Surrogate-model predictions (not simulated directly).

[ML-r²SCAN+rVV10] KTmSiS4 in P2_12_12_1 (remark: 4f levels left out): band gap pressure coefficient = -39 meV/GPa
[ML-r2SCAN] lithium beryllium silicate (Li2BeSiO4) in I-42m: band gap pressure coefficient = 57 meV/GPa
[ML-r²SCAN+U] C16H17ClO2Sn in Cc: band gap pressure coefficient = -85 meV/GPa
[ML-r²SCAN+U] PdCrWO6 in P2_1: band gap pressure coefficient = 0 meV/GPa